Machine-learning estimates, not calculations

SiO2, Re_int in charge state 0, α-quartz
functional: ML-estimated r2SCAN
energy barrier for diffusion (excluding formation): 0.92 eV

cubic Y2O3 (Ia-3), 1NN complex of the Ca_Y substitutional defect with the Li interstitial
functional: surrogate HSE06
remark: shallow levels aren't counted
energy of the +1/0 transition above the valence band top: 0.36 eV

NiSi2 (Fm-3m), Na_Si bound to a nearest-neighbour Si vacancy, fluorite-type
functional: ML-estimated r2SCAN
rate-limiting migration barrier: 1.92 eV

C (Fd-3m), Ge on C's site next to a vacancy of C
functional: estimated HSE06
remark: shallow levels aren't counted
+1/0 level below the conduction band minimum: 5 eV

bulk 2H-WS2, vacant S site immediately neighbouring Cl substituting for S
functional: ML-HSE06
binding energy, neutral complex from neutral partners: 0.69 eV

MgO (Fm-3m), N on the O sublattice as a nearest neighbour of Br occupying one O site
functional: ML-estimated HSE06
remark: shallow levels aren't counted
+1/0 charge-state transition energy above the VBM: 2.21 eV

zinc-blende GaP, 1NN complex of substitutional S on the P site with a vacant Ga site
functional: surrogate HSE06
binding energy for E_F pinned at the conduction band's bottom: 1.77 eV

wurtzite ZnO (P63mc), Si on Zn's site next to interstitial Cr
functional: ML-estimated HSE06
remark: shallow levels aren't counted
+2/+1 ionization level above the VBM: 2.44 eV

In2O3 (Ia-3), Br_O with a neighbouring V_O, q = +3, bixbyite
functional: estimated r2SCAN
migration energy: 2.19 eV

Y3Al5O12 (Ia-3d), Ga interstitial, q = +3, garnet
functional: surrogate HSE06
migration barrier: 0.86 eV

zinc-blende GaAs, Si on As's site next to interstitial Cl
functional: estimated HSE06
binding energy of the 0 complex: 0.84 eV

zinc-blende CdTe, W_int in charge state +3
functional: ML-HSE06
activation energy for migration: 1.29 eV